Estimates, from a fitted model

# ML-estimated atomic volume Ω [Å³]
Nb2Fe3Ge3O12: 11.80
C7H5CsTe5Se: 20.6
InSY3: 25.3
Na2Ge4Mo3Se3S8: 22.3
SrFe2Se0.82Te1.18O: 22.0
Ti5Ga2O3: 12.52
Nb2Ti: 17.87
PrB2Pt3: 14.40